nickel(001) on top of silicon carbide (10−10) (4H structure) | ML-r2SCAN+rVV10 with HSE06 band edges | electron barrier height: 1.78 eV
CuAu(101) on top of zirconium silicate (101) (zircon type) | ML-r2SCAN+rVV10 with HSE06 band edges | electron barrier height: 3.38 eV
CuPd(110) on top of tungsten trioxide (010) (monoclinic tungsten trioxide type) | ML-r2SCAN+rVV10 with HSE06 band edges | electron barrier height: 0.07 eV
thallium(0001) on top of magnesium fluoride (101) (rutile type) | ML-r2SCAN+rVV10 with HSE06 band edges | electron barrier height: 2.35 eV
ruthenium(0001) on top of potassium bromide (110) (rock salt type) | ML-r2SCAN+rVV10 with HSE06 band edges | electron barrier height: 2.08 eV
Cu(111) on SrO(001) (rock salt structure) | ML-r2SCAN+rVV10 with HSE06 band edges | electron barrier height: 2.49 eV
vanadium(110) on top of lithium oxide (110) (antifluorite type) | ML-r2SCAN+rVV10 with HSE06 band edges | electron barrier height: 2.40 eV
Ti(0001) on Mg-ended KMgF3(001) (cubic perovskite structure) | ML-r2SCAN+rVV10 with HSE06 band edges | electron barrier height: 3.09 eV
tantalum(110) on top of lithium chloride (110) (rock salt type) | ML-r2SCAN+rVV10 with HSE06 band edges | electron barrier height: 3.00 eV
niobium(110) on top of boron phosphide (110) (zinc blende type) | ML-r2SCAN+rVV10 with HSE06 band edges | electron barrier height: 1.24 eV
magnesium(0001) on top of Sr-terminated strontium hafnate (101) (orthorhombic perovskite type) | ML-r2SCAN+rVV10 with HSE06 band edges | electron barrier height: 1.73 eV
gold(111) on top of magnesium fluoride (100) (rutile type) | ML-r2SCAN+rVV10 with HSE06 band edges | electron barrier height: 3.25 eV